Properties predicted by machine learning for possibly hypothetical materials:

Formula  Symmetry  Case  Functional  Remark  Result
ScHf4N6  Cmcm  (112) surface  ML-DFT-r2SCAN  -  r²SCAN adsorption energy of H -0.70 eV
Mg3(AsO4)2  P-1  (001) surface, from the bulk band edges  ML-DFT-HSE06  -  valence band maximum below the vacuum level 8.65 eV
(010)-oriented Pd9Au2Hg2InSb2 surface  Cmmm  -  ML-RPBE  -  energy of hydrogen adsorption with the revised Perdew–Burke–Ernzerhof (RPBE) functional 0.13 eV
single-layer platinum ditelluride contacted by cadmium(10-10)  -  -  ML-r2SCAN+rVV10  -  unrelaxed W_sep 0.52 J/m²
Zr3Be2Cd2S10  Pc  -  ML-DFT-HSE06  -  estimated band gap 1.84 eV
amorphous La39Al29Zr16Sc16 oxide  -  -  ML-r2SCAN+rVV10  a learned potential made the glass  density 5.07 g/cm^3
K2SnO4 (potassium tin oxide)  P21/m  -  ML-r2SCAN+U  -  estimated band gap 2.67 eV
Sr3TiCr3N8 (strontium titanium chromium nitride)  R-3m  -  ML-DFT-r2SCAN  -  plasma frequency 1.84 eV
a-Ga2O3-Al2O3 (molar ratio 58:42)  -  -  ML-r2SCAN+rVV10  a learned potential made the glass  modulus of elasticity 132 GPa
Mn  I-43m  dilute Sn solute  ML-DFT-r2SCAN  -  enthalpy of dissolution of the solute from its elemental form -0.26 eV
TiIr2O7 (titanium iridium oxide)  P21  -  ML-r2SCAN+U+rVV10  -  estimated band gap 0.00 eV
MgZrB5Pt  Cmcm  (101) surface  ML-DFT-r2SCAN  -  surface energy γ 1.93 J/m²
cubic LaMg(110)/cubic calcium oxide (100)  -  -  ML-r2SCAN+rVV10 with HSE06 band edges  this method failed a lab check  electron barrier height 1.06 eV
TaMnNb7Te12S4  P4/mmm  -  ML-r2SCAN+rVV10  -  G 29.8 GPa
junction between Hg0.0625Mg0.9375Se0.625Te0.375 and Zn0.3125Cd0.6875Se, (001) orientation, at the in-plane lattice constant of GaSb  -  -  ML-HSE06 + SOC  this method failed a lab check  valence band offset ΔE_v (positive if lower in Zn0.3125Cd0.6875Se) -0.10 eV
amorphous Hf71Si18Ta8Ba3 oxide  -  -  ML-r2SCAN+rVV10  a learned potential made the glass  ΔE_form -3.51 eV/atom